These calculated values have been blurred a little, so none is exact.

The predicted binding energy (positive if they attract) (between neutral defects) for the Si vacancy complexed with a P-for-Ge substitution in zincblende Si0.5Ge0.5 (F-43m, ordered alloy), using approximate HSE06, is 1.87 eV.
Using approximate HSE06, we find that the binding energy (positive if they attract) (between neutral defects) for the La vacancy complexed with a Ge-for-La substitution in hexagonal La2O3 (remark: the host may rearrange around Ge_La–v_La(0); Ge_La–v_La can rearrange into a lower defect; the host may rearrange around v_La(0)) is 3.2 eV.
Result for substitutional Mg complexed with substitutional Mg in cubic diamond (C), approximate HSE06 level, binding energy (positive if they attract) (between neutral defects): 2.3 eV.
For the binding energy (positive if they attract) (between neutral defects) for the O vacancy complexed with a Sc-for-Ce substitution in ceria (CeO2) (Fm-3m) (remark: a lower state of Sc_Ce–v_O(0) may be missing; a lower state of v_O(0) may be missing), the approximate HSE06 value is 2.52 eV.
